Q: What does an ML model of an optimally tuned hybrid with spin-orbit coupling give for Ag₂LaNaSb₂S₆ (Pmn2₁)?
A: The estimated electronic band gap is 1.9 eV.

Task: estimate the ML-HSE06 hybrid DFT result for a substitutional Ni impurity at the Mg site in tilasite (CaMgAsO₄F) (remark: further charges may be stable).
Answer: (+/0) thermodynamic transition level above the valence band edge 1.2 eV

Task: estimate the ML-HSE06 hybrid DFT result for the (001) surface of Rb4Hf3S14 (C2/c) (from the bulk band edges).
Answer: ionization potential 4.9 eV

Task: estimate the ML-r2SCAN meta-GGA result for V₂Zr₈RbP₄C₁₅ (R3).
Answer: bulk elastic modulus 136 GPa